Neural-network predictions (not first-principles results).

crystal & method & remark & ideal work of separation [J/m^2] \\
\hline
Cd(0001) coating on WO$_{2}$(100) & ML-r²SCAN+rVV10 & this method failed a lab check & 0.89 \\
Sr(111) coating on Mo-terminated MoC(0001) & ML-r²SCAN+rVV10 & this method failed a lab check & 1.89 \\
Al$_{3}$Sc(111) coating on WSi$_{2}$(001) & ML-r²SCAN+rVV10 & this method failed a lab check & 2.76 \\
Ru(0001) on LaGaO3(120) (orthorhombic perovskite structure) & ML-r²SCAN+rVV10 & this method failed a lab check & 1.67 \\
Ca(001) coating on SrO(110) & ML-r²SCAN+rVV10 & this method failed a lab check & 1.33 \\
Ni(001) coating on Ta-terminated Ta$_{2}$N(10$\bar{1}$1) & ML-r²SCAN+rVV10 & this method failed a lab check & 5.14 \\
Pt(111) coating on Al-terminated Ta$_{2}$AlC(0001) & ML-r²SCAN+rVV10 & this method failed a lab check & 5.05 \\
W(110) coating on B-terminated ReB$_{2}$(0001) & ML-r²SCAN+rVV10 & this method failed a lab check & 4.86 \\
CuAu(101) coating on Pt$_{2}$Si(101) & ML-r²SCAN+rVV10 & this method failed a lab check & 2.47 \\
Li(110) coating on Y$_{2}$Si$_{2}$O$_{7}$(110) & ML-r²SCAN+rVV10 & this method failed a lab check & 0.97 \\
Ir(111) on ZrN(001) (rock salt structure) & ML-r²SCAN+rVV10 & this method failed a lab check & 3.91 \\
Os(0001) coating on GaPO$_{4}$(01$\bar{1}$2) & ML-r²SCAN+rVV10 & this method failed a lab check & 1.39 \\
CoAl(110) coating on BaF$_{2}$(111) & ML-r²SCAN+rVV10 & this method failed a lab check & 0.53 \\
Cu(111) on VSi2(11−21) (C40 structure) & ML-r²SCAN+rVV10 & this method failed a lab check & 3.13 \\
Ir(111) coating on Ta$_{2}$B(101) & ML-r²SCAN+rVV10 & this method failed a lab check & 5.55 \\
Cr(110) coating on TaB(111) & ML-r²SCAN+rVV10 & this method failed a lab check & 4.59 \\